Output of a DFT surrogate for possibly hypothetical materials

[ML-r2SCAN] monoclinic RaAlF₅ (space group P2₁): maximum g_33 over all directions = 133 mV m/N